Predictions of a model fitted to DFT for known or invented materials

Crystal & Space group & Theory & Valence band DOS mass [m₀] \\
\hline
triclinic C$_{16}$H$_{18}$N$_4$O$_4$ & No. 2 & ML-r²SCAN+rVV10 & 9.1 \\